These notes report only estimates from a machine-learned model of what the named methods would give, not calculations or measurements. Some random noise has been added.

System: an interstitial Zr atom at the Tl/SiGe(001) interface (remark: an idealized interface); functional: ML-predicted r2SCAN; best-site segregation energy: -2.13 eV.
Within ML-predicted r2SCAN, the segregation energy (best interface site versus semiconductor bulk, negative values favour pile-up) for ZrGe (FeB type) on Ge(001) with an interstitial Ru atom at the interface (remark: an idealized interface) comes to -2.67 eV.
Based on ML-predicted r2SCAN, the segregation energy per dopant atom for one Cl atom in an interstitial position sitting between the PdGe (MnP type) film and the Si(111) surface (remark: an idealized interface) is estimated at -2.69 eV.
The interfacial segregation energy that ML-predicted r2SCAN assigns to Mo3Ge (A15) on Si(001) with the Zn_i defect at the interface (remark: an idealized interface) is -2.59 eV.
This section concerns an interstitial O atom at an interface site in the AuGa2 (fluorite type)/SiGe(001) stack (remark: an idealized interface), whose segregation energy (best interface site versus semiconductor bulk, negative values favour pile-up) in ML-predicted r2SCAN is -1.0 eV.
